Machine-learning estimates, not calculations

wurtzite AlN, As_N-Na_i pair by estimated HSE06 (remark: shallow levels aren't counted) => +2/+1 charge-state transition energy above the VBM 0.8 eV
rutile GeO2, V_Ge defect adjacent to Cl substituting for O by estimated HSE06 (remark: shallow levels aren't counted) => +2/+1 ionization level above the VBM 0.18 eV